Machine-learning estimates for materials that may not exist (not simulated directly):

When Cs2SnTe3 (C2/m) is calculated with ML-HSE06, the estimated bandgap energy is 1.69 eV.
We ran ML-r²SCAN on the ZrNiGe (201) surface (Pnma, No. 62) and found that its workfunction is 3.97 eV.
When Pb2P2Te5 (P-3m1, No. 164) is calculated with ML-GW (G0W0 from HSE06), the estimated bandgap energy is 0.53 eV.
When Fe4B3 (C2/c, No. 15) is calculated with ML-PBEsol, the room-temperature resistivity is 41.3 μΩ cm.
When the interface between a-In0.8Ta0.2O1.7 and ML MoS2 is calculated with ML-r2SCAN with hybrid band edges (remark: a learned potential made the glass; this method failed a lab check), the conduction band step from MoS2 to In0.8Ta0.2O1.7 is -0.23 eV.
When the ZnTiO3(0001) (ilmenite structure)/V(110) interface is calculated with ML-r2SCAN+rVV10 with HSE06 band edges, the Schottky barrier to the conduction band is 0.71 eV.
When MnVSiO4F (C2/c, No. 15) is calculated with ML-r²SCAN, the estimated bandgap energy is 1.10 eV.
When ordered Sc0.75Ga0.25N (Pmn2_1, No. 31) is calculated with ML-r²SCAN, the high-frequency dielectric constant ε∞ (r2SCAN) is 6.37.